Surrogate-model predictions

Compound	Space group	System	Method	Remark	Result
monoclinic HfO2	-	one Sc atom in place of a host Hf atom immediately neighbouring Na occupying one Hf site	ML-HSE06	shallow levels aren't counted	0/-1 charge-state transition energy above the VBM 0.88 eV
wurtzite GaN	-	interstitial S atoms [-2]	ML-predicted r2SCAN	-	diffusion barrier 1.29 eV
zinc-blende SiGe	-	nearest-neighbour pair of interstitial F and an extra Li atom between lattice sites, an ordered alloy	ML-predicted HSE06	shallow levels aren't counted	ε(+2/0) above the valence band maximum 0.06 eV
monoclinic ZrO2	-	nearest-neighbor pair of substitutional Si on the O sublattice and substitutional Ga on the Zr sublattice	ML-HSE06	shallow levels aren't counted	transition level above valence band (-2/-3) 3.69 eV
silicon	-	interstitial Co next to interstitial Co	ML-predicted HSE06	-	binding energy (positive if they attract) (Co_i(0) + Co_i(+1) → Co_i–Co_i(+1)) 0.2 eV
Al2O3	R-3c	Au migration by the interstitial mechanism, corundum, charge +2	ML-predicted r2SCAN	-	diffusion barrier 1.93 eV
3C-SiC	-	P substituting for Si paired with interstitial Ni at nearest-neighbour distance	ML-predicted HSE06	-	energy gain upon P_Si(+1) + Ni_i(0) → P_Si–Ni_i(+1) 0.06 eV
h-BN	P63/mmc	complex of a Ba atom occupying a B site and a N atom occupying a B site	ML-estimated HSE06	-	complex binding energy, Ba_B(+1) + N_B(+1) → Ba_B–N_B(+2) 1.49 eV
B4 ZnO	-	C on Zn's site next to Ni on Zn's site	estimated HSE06	shallow levels aren't counted	transition level above valence band (+2/0) 2.18 eV
rutile SnO2	-	Si_Sn substitutional defect paired with Mg at a site normally held by Sn at nearest-neighbour distance	ML-estimated HSE06	-	binding energy (positive if they attract) (Mg_Sn(+1) + Si_Sn(+1) → Mg_Sn–Si_Sn(+2)) 0.77 eV
hexagonal La2O3	P-3m1	nearest-neighbor pair of a Re atom occupying a La site and a F_O substitution	surrogate HSE06	-	binding energy (positive if they attract) (F_O(+1) + Re_La(+3) → F_O–Re_La(+4)) -0.1 eV
HfZrO4	Pc	1NN complex of the N-on-O substitution with the Ti-on-Zr substitution, an ordered alloy	ML-predicted HSE06	-	charge-conserving binding energy for N_O(+1) + Ti_Zr(0) → N_O–Ti_Zr(+1) 0.67 eV
SrTiO3	I4/mcm	nitrogen migration by the interstitial mechanism, tetragonal, charge +5	surrogate r2SCAN	-	hopping barrier for long-range diffusion 1.41 eV
wurtzite AlN	-	Br on the N site paired with a V_Al vacancy	ML-estimated HSE06	shallow levels aren't counted	E_C − ε(-2/-3) 0.03 eV
ZB GaAs	-	Be on the Ga site next to Re at a Ga site	ML-estimated HSE06	-	binding energy (positive if they attract) (Be_Ga(-1) + Re_Ga(0) → Be_Ga–Re_Ga(-1)) 0.03 eV
ZnTe	F-43m	Sb-on-Zn substitution next to a single Zn vacancy	surrogate HSE06	-	energy gain upon Sb_Zn(+1) + v_Zn(-1) → Sb_Zn–v_Zn(0) 0.5 eV
Ir	-	F_Ir–V_Ir complex, fcc	ML-predicted r2SCAN	-	kinetic barrier to long-range diffusion 1.52 eV
diamond (C)	-	nearest-neighbor pair of a Cr_i interstitial and interstitial carbon	ML-predicted HSE06	-	pair binding energy (C_i(0) + Cr_i(+1) → C_i–Cr_i(+1)) 4.43 eV